Surrogate-model predictions

Within estimated r2SCAN+rVV10, NdScO3(101) (Pnma) with a ZrIr3(100) (Pm-3m) overlayer (remark: this method failed a lab check: work of separation) is found to have an interfacial work of separation of 2.54 J m-2.

Within estimated r2SCAN+rVV10, P42/mnm MoO2(100) on Pm-3n W(110) is found to have an interfacial work of separation of 3.2 J m-2.

Within estimated r2SCAN+rVV10, Mo(110) (Im-3m) with a NbAu2(10-10) (P6/mmm) overlayer is found to have an interfacial work of separation of 4.88 J m-2.

Within estimated r2SCAN+rVV10, RuSb2(010) (Pnnm) with a Ti3AlC(110) (Pm-3m) overlayer (remark: this method failed a lab check: work of separation) is found to have an interfacial work of separation of 2.96 J m-2.